Learned estimates of DFT results for real and hypothetical materials (not calculations).

Calculations on CuPd(110) in contact with molybdenum disilicide-type WSi₂(110) with ML-r²SCAN+rVV10 (remark: this method failed a lab check) yield a reversible work per unit area to separate the interface into two free surfaces of 3.90 J m-2.
Calculations on the tetragonal MgF₂(110)/tetragonal CdZnTe₂(112) [zincblende (110)] interface with ML-r²SCAN+rVV10 (remark: this method failed a lab check) yield a work per unit area to separate the interface into two free surfaces of 0.33 J m-2.
With ML-HSE06, we obtain for tetragonal WMnCuO₆ [P4₂nm] an estimated electronic band gap of 1.87 eV.
With an ML model of a dielectric-dependent hybrid+SOC, we obtain for the β-(Al₀.₁₂₅Ga₀.₈₇₅)₂O₃/β-Al₁.₂₅In₀.₂₅Ga₀.₅O₃ interface grown on β-Al₀.₅Ga₁.₅O₃(010) (remark: this method failed a lab check) a VBM of β-Al₀.₂₅Ga₁.₇₅O₃ relative to β-Al₁.₂₅In₀.₂₅Ga₀.₅O₃ of 0.17 eV.
Calculations on ScCaGe5 [P63/mmc] with ML-r2SCAN yield a plasma frequency of 5.48 eV.
With ML-r²SCAN+rVV10, we obtain for amorphous ZrO₂/SrO/Al₂O₃-doped SiO₂ (11.4 mol% ZrO₂, 7.3 mol% SrO and 3.6 mol% Al₂O₃) (remark: a learned potential made the glass) a per-atom formation energy of -3.09 eV per atom.
Calculations on a stack with a mixed oxide of strontium (75%) and tantalum (25%) between amorphous SiO₂ and amorphous HfO₂ with ML-r2SCAN (remark: a learned potential made the glass; this method failed a lab check; the HfO2 is largely crystalline) yield a ΔV_th of -0.932 V.
Calculations on tetragonal WCuTeO₆ [P4̄2₁m] with ML-HSE06 yield an estimated electronic band gap of 3.08 eV.